| compound | symmetry | method | modulus of hydrostatic compression [GPa] |
|---|---|---|---|
| YRhAgIn | F-43m, no. 216 | ML-r2SCAN | 109 |
| LaCo12B6 | R-3m, no. 166 | ML-r2SCAN | 212 |
| TbFe8Al4 | I4/mmm, no. 139 | ML-r2SCAN | 120 |
| NaCa2Cl5 | I4/mcm, no. 140 | ML-r2SCAN+rVV10 | 32 |
| TaRhCoPd | Pmmm | ML-r2SCAN | 238 |
| La7YCo3 | P3m1 | ML-r2SCAN | 26 |
| La3Ge2Se2 | C2/m, no. 12 | ML-r2SCAN+rVV10 | 62 |
| YMg9In7Ga3Cu4 | I-4, no. 82 | ML-r2SCAN | 57 |